{"formula": "RhTe2–1L ZrS3 interface", "xc": "ML-r2SCAN+rVV10 with HSE06 band edges", "remark": "this method failed a lab check", "electron Schottky barrier [eV]": 0.48}
{"formula": "amorphous Sr0.46La0.32Si0.22O0.824N0.37", "xc": "ML-HSE06 hybrid DFT", "remark": "a learned potential made the glass", "estimated band gap including tail states [eV]": 3.03}
{"formula": "CaSr8As6", "sg": "#148", "xc": "ML-r2SCAN+rVV10", "shear modulus [GPa]": 17.5}
{"formula": "ThS2", "sg": "#189", "xc": "ML-r2SCAN meta-GGA", "bulk modulus K [GPa]": 100}
{"formula": "NaIn2GaAg2Se3S3(010) surface", "sg": "#9", "xc": "ML-r2SCAN meta-GGA", "surface energy σ [J/m^2]": 0.38}
{"formula": "Mg3P2", "sg": "Ia-3", "case": "S on P's site", "xc": "ML-DD-RSH-CAM", "remark": "further charges may be stable", "(0/1-) CTL above the VBM [eV]": 2.71}
{"formula": "Gd2Sc4Ti3Cd3O18", "sg": "#15", "xc": "ML-r2SCAN+U", "effective mass of holes [m₀]": 4.0}
{"formula": "Au", "sg": "Fm-3m", "case": "dilute Te solute", "xc": "ML-r2SCAN meta-GGA", "enthalpy of solution from the pure element [eV]": 0.92}
{"formula": "BaZrGe2O7", "sg": "#15", "xc": "ML-r2SCAN meta-GGA", "shear modulus [GPa]": 47.2}
{"formula": "LaIrGa3(210) surface", "sg": "#57", "xc": "ML-r2SCAN meta-GGA", "work function φ [eV]": 3.69}
{"formula": "hexagonal MgB2 (10-10)/rock-salt LiF (100)", "xc": "ML-r2SCAN+rVV10 with HSE06 band edges", "remark": "this method failed a lab check", "electron Schottky barrier [eV]": 5.12}
{"formula": "GaSiBi2", "sg": "#139", "xc": "ML-r2SCAN meta-GGA", "bulk modulus K [GPa]": 45.2}